Estimated by a model fitted to DFT

With ML-r2SCAN+rVV10, we obtain for W (110) deposited on zircon-type ScPO₄ (100) (remark: this method failed a lab check: a work of adhesion's change between two substrates) a W_sep of 1.01 J m⁻².
With ML-r2SCAN+rVV10, we obtain for P-4m2 AlGaAs2(100) [zincblende (110)] on Cmc21 SrBi2Ta2O9(100) a W_sep of 1.34 J m⁻².
Calculations on MoC (112̄0) covered by YAg (110) with ML-r2SCAN+rVV10 yield a W_sep of 3.67 J m⁻².
Calculations on IrGe (001) covered by TaB₂ (101̄2) with ML-r2SCAN+rVV10 yield a W_sep of 3.66 J m⁻².
With ML-r2SCAN+rVV10, we obtain for Nb₃Sn (111) covered by PrPt₂ (100) a W_sep of 3.48 J m⁻².
Calculations on Y₂O₃ (110) covered by Ir₂Si (010) with ML-r2SCAN+rVV10 (remark: this method failed a lab check: work of separation) yield a W_sep of 1.34 J m⁻².
With ML-r2SCAN+rVV10, we obtain for TlSbTe₂ (0001) covered by Y₂BiO₂ (103) (remark: this method failed a lab check: work of separation) a W_sep of 0.38 J m⁻².
Calculations on TaAs (103) covered by NiGe (001) with ML-r2SCAN+rVV10 yield a W_sep of 2.18 J m⁻².
With ML-r2SCAN+rVV10, we obtain for HfSi (001) covered by Ti₅Te₄ (100) a W_sep of 1.28 J m⁻².
With ML-r2SCAN+rVV10, we obtain for NdTe (100) covered by ZrMo₂ (111) a W_sep of 2.44 J m⁻².
Calculations on PbF₄ (001) covered by CoGa₃ (001) with ML-r2SCAN+rVV10 (remark: this method failed a lab check: work of separation) yield a W_sep of 5.97 J m⁻².
With ML-r2SCAN+rVV10, we obtain for SrSn (010) covered by TiN (100) a W_sep of 0.72 J m⁻².
With ML-r2SCAN+rVV10, we obtain for P6/mmm SrPd5(10-10) on Fd-3m LaNi2(111) a W_sep of 4.01 J m⁻².
With ML-r2SCAN+rVV10, we obtain for KMgF₃ (100) covered by TaN (101̄0) [P6̄m2] (remark: this method failed a lab check: work of separation) a W_sep of 1.11 J m⁻².
Calculations on AgBr (100) covered by W₂B (001) with ML-r2SCAN+rVV10 (remark: this method failed a lab check: work of separation) yield a W_sep of 1.93 J m⁻².
Calculations on Pd₃Te₂ (010) covered by ThNi₂ (101̄1) with ML-r2SCAN+rVV10 yield a W_sep of 2.67 J m⁻².